Machine-learning estimates, not calculations

Formula, Method, Remark, Work of separation [J m⁻²]
NiGe(001) (Pnma)/Ta2AlC(0001) (P63/mmc) stack, estimated r2SCAN+rVV10, -, 4.01
Ti(0001) on top of Ti-terminated Ti2GaC(0001), estimated r2SCAN+rVV10, "this method has passed no lab check, and failed one on pairs that react", 4.39
Ag2F(10-10) (P-3m1)/IrO2(100) (P42/mnm) stack, estimated r2SCAN+rVV10, -, 1.31
MoP2(111) (Cmc21)/Mo(111) (Im-3m) stack, estimated r2SCAN+rVV10, -, 4.11
PrH2(111) (Fm-3m)/CuInS2(101) (I-42d) stack, estimated r2SCAN+rVV10, this method failed a lab check: work of separation, 1.42
NbGa3(101) (I4/mmm)/Pd2Si(11-21) (P-62m) stack, estimated r2SCAN+rVV10, -, 3.13
Ti5Si3(0001) (P63/mcm)/Ir4Si5(10-1) (P21/m) stack, estimated r2SCAN+rVV10, -, 3.59
HfGe2(001) (Cmcm)/MnIr(110) (P4/mmm) stack, estimated r2SCAN+rVV10, -, 3.71
In(110) (I4/mmm)/BaMg2Sb2(10-11) (P-3m1) stack, estimated r2SCAN+rVV10, this method failed a lab check: work of separation, 0.63
Ti2GaN(0001) (P63/mmc)/BeTe(111)B (F-43m) stack, estimated r2SCAN+rVV10, this method failed a lab check: work of separation, 2.42
HfGe2(010) (Cmcm)/TiSi2(001) (Cmcm) stack, estimated r2SCAN+rVV10, -, 2.49
CdP2(110) (Pna21)/RuP2(001) (Pnnm) stack, estimated r2SCAN+rVV10, -, 1.9